# Machine-learning estimates for known or invented materials

Calculations on amorphous In₂₄Ge₄₇S₂₉ with ML-DFT (r2SCAN) (remark: a learned potential made the glass) yield a static relative permittivity of 26. Calculations on Mg₂Au₂Pt(112) surface (P4/nmm) with ML-RPBE yield a DFT (RPBE) adsorption energy for C* of 3.3 eV. Calculations on CuLuCaSe₃ (Cmcm) with ML-DFT (r2SCAN) yield an estimated band gap Eg of 1.3 eV. With ML-hybrid DFT (HSE06), we obtain for Sr6Sn2AsP (P21/c) an estimated band gap Eg of 0.7 eV.